## triclinic C24H22CoN8O4S2 (space group P-1)
ML-r²SCAN+rVV10 results
shear modulus: 6.6 GPa

## PbSnO3/YScO3, (001) orientation, at the in-plane lattice constant of SrSnO3
an ML model of a dielectric-dependent hybrid + spin-orbit coupling results
remark: this method failed a lab check
electron barrier from the first layer into the second: 2.91 eV

## amorphous Si58Al31La11 oxide
ML-r²SCAN results
remark: a learned potential made the glass
static dielectric constant: 6.84

## Hf (space group P63/mmc), dilute Sn solute
ML-r²SCAN results
heat of solution from its element: -0.83 eV

## orthorhombic PtGe2 (010)/tetragonal WO3 (001) Schottky contact
ML-r²SCAN+rVV10 with HSE06 band edges results
remark: this method failed a lab check
electron barrier: -0.66 eV

## orthorhombic BaHf2O5 (space group Pmmn), (111) face
ML-r²SCAN results
ionization energy: 5.46 eV

## LuW2Br3Cl12 (space group P63mc)
ML-r²SCAN+rVV10 results
estimated band gap: 1.38 eV

## monolayer PdS2 on AuIn2(111)
ML-r²SCAN+rVV10 with HSE06 band edges results
remark: this method failed a lab check
electron barrier: 0.48 eV

## Sc–Zr–Te–S glass (37 at.% Sc, 24 at.% Zr, 22 at.% Te and 17 at.% S)
ML-r²SCAN+rVV10 results
remark: a learned potential made the glass
Young's modulus: 75 GPa

## monoclinic InSiSnPd8 (space group C2/m)
ML-r²SCAN results
estimated band gap: 0.00 eV

## ML SnS2 on a WSi2 (110) electrode
ML-r²SCAN+rVV10 with HSE06 band edges results
remark: this method failed a lab check
electron barrier: 0.37 eV

## rhombohedral V18O21N4 (space group R32)
ML-r²SCAN, quasi-harmonic to first order results
mean linear thermal expansion at 300 K by r2SCAN: 5.9 10⁻⁶/K